A fitted model's guesses for known or invented materials (not simulated directly)

Task: estimate the ML-HSE06 result for a substitutional Ni impurity at the Zn site in BeP₄Si₂Zn (I4̄) (remark: further charges may be stable).
Answer: (0/-1) charge transition level above the VBM 1.17 eV

Task: estimate the ML-r²SCAN on a learned potential's paths result for Zn vacancy (v_{Zn}) diffusion in Co₂Dy₄O₂₇Pb₈Zn₂ (P1̄) (ion charge: 2, path: the easiest).
Answer: migration barrier E_m 2.26 eV

Task: estimate the ML-r²SCAN result for Li5AlO4 (Pbca).
Answer: heat of formation -2.40 eV atom⁻¹

Task: estimate the ML-r²SCAN result for AuO₈PV₂ (P3̄m1).
Answer: estimated band gap 1.51 eV

Task: estimate the ML-r²SCAN result for Cd₃O₈P₂(112̄0) (P6₃/m).
Answer: r2SCAN E_ad(H₂O) -1.04 eV

Q: What does ML-r²SCAN give for a neutral Co vacancy in MnCoSbSe (Pmma) (Co-rich)?
A: The defect formation energy is 0.22 eV.

Q: What does ML-r²SCAN give for ZnGeWO6 (P-1)?
A: The high-frequency dielectric constant ε_∞ (r2SCAN) is 4.72.

Task: estimate the ML-r²SCAN+U result for Cr₂F₁₄In₂V (R3̄).
Answer: electron band mass 6.2 m0

Q: What does ML-r²SCAN+rVV10 give for Cd₄P₃Si (Pc)?
A: The B_0 is 65 GPa.

Q: What does ML-r²SCAN on a learned potential's paths give for interstitial N diffusion in InNSc₂ (P6₃/mmc) (path: the easiest)?
A: The migration barrier E_m is 1.29 eV.

Q: What does ML-r²SCAN+rVV10 give for amorphous In62Sn17Ge12W9 oxide (remark: a learned potential made the glass)?
A: The density is 6.60 g/cc.

Q: What does ML-r²SCANh give for Cu₂O₄TiZn (P2₁/m)?
A: The high-frequency dielectric constant is 5.72.